Estimated by a model fitted to DFT

Calculations on Si replacing Sb next to Sr replacing Ga (SiSb–SrGa) in zinc-blende GaSb with ML-estimated HSE06 (remark: shallow levels aren't counted) yield a trap level E_t − E_v (−/2−) of 0.27 eV.
Calculations on Ga replacing Al next to Ta replacing Al (GaAl–TaAl) in wurtzite AlN in P63mc with estimated HSE06 (remark: shallow levels aren't counted) yield a trap level E_t − E_v (2+/+) of 3.56 eV.
Calculations on Al migration by the interstitial mechanism in Si in Fd-3m (diamond-cubic, charge 0) with ML-estimated HSE06 yield a migration barrier of 1.42 eV.
Calculations on Ca replacing Ti next to Se replacing O (CaTi–SeO) in antiferrodistortive SrTiO3 with ML-estimated HSE06 yield a binding energy (energy cost of separating the pair) for neutral defects of 1.4 eV.